Within ML-r2SCAN, a Rh2P/AlN (000-1) stack is found to have an interfacial energy of 2.36 J m-2.
non-crystalline ZrO2–La2O3–SiO2–HfO2 (61.1 mol% ZrO2, 19.8 mol% La2O3, 9.6 mol% SiO2, 9.6 mol% HfO2) was studied in ML-r2SCAN (remark: a learned potential made the glass), where its static relative permittivity ε_r equals 22.3.